# Approximate values from a learned model for known or invented materials

We ran ML-r²SCAN+rVV10 on a-Zr0.41Ta0.28Hf0.21Sr0.1O2.04 (remark: a learned potential made the glass) and found that its Young's modulus (Y) is 115 GPa.

When amorphous Co5Hf88Se7 is calculated with ML-r²SCAN+rVV10 (remark: a learned potential made the glass), the Young's modulus (Y) is 92 GPa.

When amorphous yttrium magnesium oxynitride (Mg/(Y+Mg) = 0.1, N/(N+O) = 0.22) is calculated with ML-r²SCAN+rVV10 (remark: a learned potential made the glass), the Young's modulus (Y) is 107 GPa.

We ran ML-r²SCAN+rVV10 on a-Ti0.36Sr0.3Hf0.24B0.1O1.65 (remark: a learned potential made the glass) and found that its Young's modulus (Y) is 87 GPa.

When a-In0.64Ga0.27Zr0.09O1.54 is calculated with ML-r²SCAN+rVV10 (remark: a learned potential made the glass), the Young's modulus (Y) is 112 GPa.

When a-As0.55S0.45 is calculated with ML-r²SCAN+rVV10 (remark: a learned potential made the glass), the Young's modulus (Y) is 16.5 GPa.

When a-Sn0.74Ge0.18Zn0.08O1.92 is calculated with ML-r²SCAN+rVV10 (remark: a learned potential made the glass), the Young's modulus (Y) is 115 GPa.

When amorphous W0.69Mg0.17Y0.14 alloy is calculated with ML-r2SCAN (remark: a learned potential made the glass; the modulus is about 15% above a fully relaxed glass's), the Young's modulus (Y) is 112 GPa.

We ran ML-r2SCAN on amorphous Y0.53Fe0.3B0.17 alloy (remark: a learned potential made the glass; the modulus is about 15% above a fully relaxed glass's) and found that its Young's modulus (Y) is 49.8 GPa.

We ran ML-r²SCAN+rVV10 on amorphous Ta66Hf18Zr16 oxide (remark: a learned potential made the glass) and found that its Young's modulus (Y) is 106 GPa.

We ran ML-r²SCAN+rVV10 on amorphous As57P32Si11 oxide (remark: a learned potential made the glass) and found that its Young's modulus (Y) is 50.8 GPa.

We ran ML-r²SCAN+rVV10 on a-Zn0.47Si0.29W0.24O1.77 (remark: a learned potential made the glass) and found that its Young's modulus (Y) is 57 GPa.

When a-Sn0.26Ge0.22Si0.35As0.17 is calculated with ML-r²SCAN+rVV10 (remark: a learned potential made the glass), the Young's modulus (Y) is 68 GPa.

When a-As0.17Te0.6S0.23 is calculated with ML-r²SCAN+rVV10 (remark: a learned potential made the glass), the Young's modulus (Y) is 18.2 GPa.

When a-Mo0.77H0.23 (mass density 2.209 g cm⁻³) is calculated with ML-r²SCAN+rVV10 (remark: a learned potential made the glass), the Young's modulus (Y) is 192 GPa.

We ran ML-r²SCAN+rVV10 on a-SrO-Al2O3-TiO2 (27.4 mol% Al2O3 and 17.8 mol% TiO2, balance SrO) (remark: a learned potential made the glass) and found that its Young's modulus (Y) is 75 GPa.

When Ni43Fe33Hf13B11 metallic glass is calculated with ML-r2SCAN (remark: a learned potential made the glass; the modulus is about 15% above a fully relaxed glass's), the Young's modulus (Y) is 132 GPa.

We ran ML-r2SCAN on a-Fe0.49Ca0.05Si0.09N0.37 (remark: a learned potential made the glass; the modulus is about 15% above a fully relaxed glass's) and found that its Young's modulus (Y) is 134 GPa.

When a-Sn0.17Si0.38Se0.45 is calculated with ML-r²SCAN+rVV10 (remark: a learned potential made the glass), the Young's modulus (Y) is 32.3 GPa.

We ran ML-r²SCAN+rVV10 on a-Al0.61Si0.24Hf0.15O1.7 (remark: a learned potential made the glass) and found that its Young's modulus (Y) is 127 GPa.

When a-Sc0.2Sb0.11Se0.69 is calculated with ML-r²SCAN+rVV10 (remark: a learned potential made the glass), the Young's modulus (Y) is 28.2 GPa.

When a-N-Si-B (38 at.% Si and 13 at.% B, balance N, mass density 2.253 g cm⁻³) is calculated with ML-r²SCAN+rVV10 (remark: a learned potential made the glass), the Young's modulus (Y) is 162 GPa.

When a-Hf0.62Nb0.23La0.15O2.04 is calculated with ML-r²SCAN+rVV10 (remark: a learned potential made the glass), the Young's modulus (Y) is 119 GPa.

We ran ML-r²SCAN+rVV10 on a-Ge0.27Te0.16S0.57 (remark: a learned potential made the glass) and found that its Young's modulus (Y) is 15.2 GPa.

When amorphous Fe0.66B0.15P0.19 alloy is calculated with ML-r2SCAN (remark: a learned potential made the glass; the modulus is about 15% above a fully relaxed glass's), the Young's modulus (Y) is 165 GPa.

When amorphous B45Co35La20 oxide is calculated with ML-r²SCAN+rVV10 (remark: a learned potential made the glass), the Young's modulus (Y) is 68 GPa.

When amorphous S31Zr69 is calculated with ML-r²SCAN+rVV10 (remark: a learned potential made the glass), the Young's modulus (Y) is 112 GPa.

When amorphous Co94B6 is calculated with ML-r2SCAN (remark: a learned potential made the glass; the modulus is about 15% above a fully relaxed glass's), the Young's modulus (Y) is 157 GPa.

When a-Ta0.09Si0.11C0.74N0.06 (mass density 3.133 g cm⁻³) is calculated with ML-r²SCAN+rVV10 (remark: a learned potential made the glass), the Young's modulus (Y) is 468 GPa.

When a-B0.52Si0.3Al0.18O1.65 is calculated with ML-r²SCAN+rVV10 (remark: a learned potential made the glass), the Young's modulus (Y) is 45.1 GPa.

We ran ML-r²SCAN+rVV10 on a-Ge0.28Sb0.21Se0.51 (remark: a learned potential made the glass) and found that its Young's modulus (Y) is 24.4 GPa.

We ran ML-r²SCAN+rVV10 on amorphous zirconium aluminum boron oxynitride (Al/(Zr+Al+B) = 0.29, B/(Zr+Al+B) = 0.14, N/(N+O) = 0.5) (remark: a learned potential made the glass) and found that its Young's modulus (Y) is 147 GPa.